ML-r2SCAN+U gives the scandium tungsten cesium oxide ScWCs₂O₆ (space group No. 1) a shear modulus G of 20 GPa. ML-r2SCAN meta-GGA gives a (1 0 2̄) slab of ScCr₂Fe₂Ni₅Rh₄ (space group No. 1) a surface energy γ of 2.2 J/m2. ML-r2SCAN+rVV10 gives bilayer LaPS₃ (remark: this method failed a lab check) a separation work of 0.27 J/m2. ML-r2SCAN meta-GGA gives a (0001) slab of barium palladium germanide Ba₂Pd₃Ge (space group No. 166) a work function Φ of 2.0 eV. ML-r2SCAN+rVV10 gives glassy Ta-Bi-Ti-O (cation ratio Ta:Bi:Ti = 67:27:6) (remark: a learned potential made the glass) an E of 79 GPa. ML-r2SCAN+rVV10 predicts that C19H16ClIO (space group P-1) has a hole effective mass of 8 m_e. ML-r2SCAN meta-GGA predicts that the (001) surface of Ag3Cu13 (space group P4/mmm) has a surface energy γ of 1.2 J/m2. ML-r2SCAN meta-GGA predicts that the potassium silver chromium oxide KAgCrO₄ (space group No. 11) has a hole effective mass of 4 m_e. ML-HSE06 hybrid DFT predicts that LiSr₂AtO₆ (space group No. 12) has a predicted E_gap of 2.7 eV. ML-r2SCAN meta-GGA gives a (1 0 1̄) slab of hafnium vanadium chloride Hf₂V₃Cl₅ (space group No. 12) a work function Φ of 3.7 eV. an ML model of a dielectric-dependent hybrid + spin-orbit coupling gives LaAl0.75Lu0.25O3/AgTaO3 on NaTaO3(001) (remark: this method failed a lab check) a conduction band step from LaAl₀.₇₅Lu₀.₂₅O₃ to AgTaO₃ of -2.4 eV.